Estimates, from a fitted model

# ML-estimated fundamental band gap [eV]; ML-estimated thermal conductivity k [W/(m K)]
As4 Ca3 In2 O16 = 4.12 2.85
C1 Ca1 Li2 Si2 = 1.14 4.57
Ge0.5Mg0.5Se = 1.60 1.98
Cu0.18Hf0.96Rh0.04Se2 (space group P-3m1) = 0.79 1.27
BaSe0.6S2.4 = 2.30 1.25
As4 Mn4 Nb3 O17 P3 = 2.16 2.08
Ba2 O6 Pr1 Ta1 = 4.28 1.81
Bi0.8Lu0.2MnVO5 = 1.88 1.57
Bi2Mn2O7 = 1.15 2.10
EuTaZn0.2O3.8 = 2.77 2.13
CaBe1.88Zn0.12As2 = 1.37 6.7
Ba0.97Sr0.03ZrN2 = 1.94 3.84
Zn0.45Ba2.55SnSb2Se8 = 1.15 0.420
Ag1 Ga1 Mg2 Se4 = 2.45 1.18
Ba0.3Mn0.7O = 3.19 2.60
Cs3Cr(PO4)2 (space group C2/c) = 3.25 1.55
Bi1 Cu1 Pd1 S3 = 0.74 0.99
Nb6Cu3Ge4O26 (space group P-62m) = 2.56 2.80
Cs1 Hg1 Ho1 S3 = 3.11 0.76
Ca2 K1 O10 Ta3 = 3.91 2.18
Na1 O6 Sc1 Te2 = 4.21 1.54
SrCuAs2O7 = 3.01 2.49
BaSb = 0.49 1.44
Zn1.034Mg0.066Ga1.8Ti0.1O4 = 4.42 6.8
LaSe0.13S1.87 = 2.36 1.29
C1 Ca1 Na3 O7 P1 = 6.28 1.35
Sn0.2Ge0.8Se = 1.01 0.80
H5SnC2CuIN6 = 2.37 1.40
Na0.9Cs0.1PrP2S6 = 2.87 0.86
Au1 Ca1 Cl6 Na1 = 2.31 1.09
Ba0.11Ca0.89O = 6.16 6.2
Al2 Hg3 O12 Si3 = 4.02 2.84